Machine-learning estimates, not calculations

{"formula": "c-Si", "case": "Li_i interstitial beside a Se_Si substitution", "xc": "surrogate HSE06", "remark": "shallow levels aren't counted", "transition level above valence band (+2/+1) [eV]": 0.18}
{"formula": "monoclinic HfO2", "case": "Sr on Hf's site next to Te on O's site", "xc": "surrogate HSE06", "remark": "shallow levels aren't counted", "energy of the +2/0 transition above the valence band top [eV]": 1.88}
{"formula": "diamond", "case": "extra, interstitial sodium atom beside an As_C substitution", "xc": "estimated HSE06", "remark": "shallow levels aren't counted", "(+1/0) level measured from the valence band maximum [eV]": 4.05}
{"formula": "zinc-blende ZnTe", "case": "Al in place of one Zn atom paired with I replacing a Te atom", "xc": "surrogate HSE06", "remark": "shallow levels aren't counted", "ε(+2/0) − E_V [eV]": 2.05}
{"formula": "monoclinic ZrO2", "sg": "P21/c", "case": "Al_Zr-V_Zr pair", "xc": "ML-estimated HSE06", "remark": "shallow levels aren't counted", "-3/-5 level, VBM-referenced [eV]": 2.31}
{"formula": "β-Si3N4", "case": "Re_Si-K_i complex", "xc": "ML-estimated HSE06", "remark": "shallow levels aren't counted", "ε(+2/+1) referenced to the valence band edge [eV]": 2.11}
{"formula": "rock-salt MgO", "case": "nearest-neighbour pair of Sc occupying one Mg site and a single As atom replacing Mg", "xc": "estimated HSE06", "remark": "shallow levels aren't counted", "position of the 0/-2 level above the VBM [eV]": 6.15}
{"formula": "4H-SiC", "case": "B on C's site next to interstitial N", "xc": "ML-HSE06", "remark": "shallow levels aren't counted", "location of ε(0/-1) above the valence band edge [eV]": 2.34}
{"formula": "rutile GeO2", "case": "nearest-neighbor pair of a Cr interstitial and substitutional Br on the O sublattice", "xc": "surrogate HSE06", "remark": "shallow levels aren't counted", "location of ε(+3/+2) above the valence band edge [eV]": 2.2}
{"formula": "Hf0.5Zr0.5O2 in hafnia's polar orthorhombic form, with Hf and Zr in alternate (001) planes", "case": "Cd on Zr's site next to Ga on Hf's site", "xc": "estimated HSE06", "remark": "shallow levels aren't counted", "transition level above valence band (-2/-3) [eV]": 1.45}
{"formula": "α-Al2O3", "case": "1NN complex of the Cd_Al substitutional defect with substitutional Hf on the Al site", "xc": "ML-predicted HSE06", "remark": "shallow levels aren't counted", "ε(0/-1) − E_V [eV]": 7.22}
{"formula": "β-Ga2O3", "sg": "C2/m", "case": "lithium atom occupying a gallium site beside cadmium at a gallium site", "xc": "estimated HSE06", "remark": "shallow levels aren't counted", "0/-1 ionization level above the VBM [eV]": 1.58}
{"formula": "hexagonal La2O3", "case": "Cd on La's site next to interstitial Mn", "xc": "ML-HSE06", "remark": "shallow levels aren't counted", "-2/-3 charge-state transition energy above the VBM [eV]": 5.15}
{"formula": "wurtzite BeO", "case": "C on O's site next to interstitial H", "xc": "ML-HSE06", "remark": "shallow levels aren't counted", "position of the +3/+1 level above the VBM [eV]": 1.71}
{"formula": "rhombohedral LaAlO3", "sg": "R-3c", "case": "substitutional Hf on the La site immediately neighbouring Zn occupying one Al site", "xc": "surrogate HSE06", "remark": "shallow levels aren't counted", "(+2/+1) level measured from the valence band maximum [eV]": 0.34}
{"formula": "ceria (CeO2)", "sg": "Fm-3m", "case": "one As atom in place of a host Ce atom and Ga substituting for O on neighbouring sites", "xc": "ML-HSE06", "remark": "shallow levels aren't counted", "ε(-2/-3) above the valence band maximum [eV]": 3.41}